Machine-learning estimates, not calculations

ML-predicted HSE06 run on diamond cubic Si (space group Fd-3m), Mn at an interstitial site with N on the Si sublattice as its nearest neighbour (remark: shallow levels aren't counted) finished: +1/0 level, VBM-referenced = 0.54 eV
ML-estimated HSE06 run on rhombohedral LaAlO3 (space group R-3c), Cu on La's site next to a vacancy of Al (remark: shallow levels aren't counted) finished: +1/0 charge-state transition energy above the VBM = 0.67 eV
estimated HSE06 run on α-Al2O3, beryllium substituting for aluminum paired with a S_O substitution finished: binding energy in the neutral charge state = 1.91 eV
ML-predicted HSE06 run on wurtzite GaN, fluorine atom at an interstitial site beside a P_Ga substitution finished: Fermi-level-dependent binding energy at mid-gap = 1.11 eV
surrogate HSE06 run on HfZrO4 (space group Pc), nearest-neighbor pair of Si at a Zr site and Ga in place of one Hf atom, an ordered alloy finished: neutral binding energy = 0.77 eV
ML-predicted HSE06 run on crystalline InGaZnO4, with Ga and Zn ordered in rows, Sc-on-Ga substitution paired with a single Al atom replacing In at nearest-neighbour distance (remark: shallow levels aren't counted) finished: thermodynamic +1/0 level above the valence band = 0.1 eV
estimated HSE06 run on zinc-blende InP (space group F-43m), Mg atom occupying an In site beside B on the In site finished: binding energy (positive if they attract) (B_In(0) + Mg_In(-1) → B_In–Mg_In(-1)) = 0.02 eV
estimated HSE06 run on HfSiO4 (space group I41/amd), I on O's site next to interstitial H finished: Fermi-level-dependent binding energy at mid-gap = 0 eV
ML-predicted HSE06 run on hexagonal La2O3, nearest-neighbor pair of Si at a La site and an I_O substitution (remark: shallow levels aren't counted) finished: position of the 0/-2 level above the VBM = 4.8 eV
estimated HSE06 run on wurtzite AlN (space group P63mc), nearest-neighbor pair of a Co_i interstitial and tin substituting for aluminum (remark: shallow levels aren't counted) finished: energy of the +3/+2 transition above the valence band top = 0.91 eV
ML-HSE06 run on monoclinic ZrO2, complex of Ba substituting for Zr and a Si_Zr substitution finished: binding energy for Ba_Zr(0) + Si_Zr(0) → Ba_Zr–Si_Zr(0) = 1.8 eV
estimated r2SCAN run on SiC, interstitial In in charge state +1, 3C finished: migration energy = 2.02 eV
estimated HSE06 run on 2H-WSe2 (space group P63/mmc), Na_W substitutional defect and F substituting for Se on neighbouring sites finished: fixed-charge binding energy (q = -2) = 2.61 eV
ML-estimated HSE06 run on monoclinic HfO2 (space group P21/c), complex of titanium at a hafnium site and a copper atom at an interstitial site finished: fixed-charge binding energy (q = +1) = 0.41 eV
ML-predicted r2SCAN run on Ge (space group Fd-3m), mobile interstitial K [+1], diamond-cubic finished: hopping barrier for long-range diffusion = 1.32 eV
surrogate HSE06 run on cubic BN, Ti occupying one B site paired with Be substituting for B at nearest-neighbour distance finished: binding energy associated with Be_B(-1) + Ti_B(+1) → Be_B–Ti_B(0) = 0.86 eV